* BeAl4ZnCd2S10 (Imma): ML-r²SCAN mean electron mass 0.33 electron masses
* rubidium zirconium sulfide (Rb2ZrS4) (Pbca): ML-r2SCAN+rVV10 mean electron mass 2.9 electron masses
* NaPbLaCuO5 (P4mm): ML-r²SCAN mean electron mass 0.66 electron masses
* strontium thorium oxide (Sr2ThO4) (I4/mmm): ML-r²SCAN mean electron mass 0.56 electron masses
* C6H4ClIO2S (P2_1/c): ML-r2SCAN+rVV10 mean electron mass 4.8 electron masses
* Si2O3Cl2 (C2): ML-r2SCAN+rVV10 mean electron mass 0.53 electron masses
* cerium cadmium vanadium oxide (CeCdV2O8) (I-4m2): ML-r²SCAN mean electron mass 43 electron masses
* CuRu(PO4)2 (P-1): ML-r²SCAN mean electron mass 7.8 electron masses